Learned estimates of DFT results for known or invented materials

crystal  method  remark  valence band offset E_v(Al₀.₀₆₂₅Ga₀.₉₃₇₅As₀.₅P₀.₅) − E_v(In₀.₆₂₅Al₀.₃₇₅As₀.₁₈₇₅P₀.₈₁₂₅) [eV]
Al₀.₀₆₂₅Ga₀.₉₃₇₅As₀.₅P₀.₅/In₀.₆₂₅Al₀.₃₇₅As₀.₁₈₇₅P₀.₈₁₂₅ heterostructure, coherently strained to (001)-oriented GaSb  ML-HSE06 + spin-orbit coupling  this method failed a lab check  0.45